1. ScHfAl4 [Immm]: ML-r2SCAN interband ε2 at 1.5 eV 24.2
2. Ni₄Sc₃Si₄ [Immm]: ML-r²SCAN+rVV10 interband ε2 at 1.5 eV 22.9
3. LaY5Mg6 [Cmmm]: ML-r2SCAN interband ε2 at 1.5 eV 24.5
4. Ni₉Ga₅MgS₂₀ [F-43m]: ML-r2SCAN interband ε2 at 1.5 eV 9.6
5. In₄Co₂La [Pnma]: ML-r2SCAN interband ε2 at 1.5 eV 25.5
6. GaHfCe [P-62m]: ML-r2SCAN interband ε2 at 1.5 eV 27.5
7. Bi₂Rh₂Pt [P2₁/m]: ML-r2SCAN interband ε2 at 1.5 eV 29.4
8. Al₇Ca [Fm-3m]: ML-r2SCAN interband ε2 at 1.5 eV 43.7
9. Zn₁₆GaY₂ [R3m]: ML-r2SCAN interband ε2 at 1.5 eV 31.5
10. Ga₆IrBa [P4/mmm]: ML-r2SCAN interband ε2 at 1.5 eV 22.0
11. SnRu₅Sc₆ [Immm]: ML-r2SCAN interband ε2 at 1.5 eV 19.3
12. SnCuZrHf [P4mm]: ML-r2SCAN interband ε2 at 1.5 eV 20.6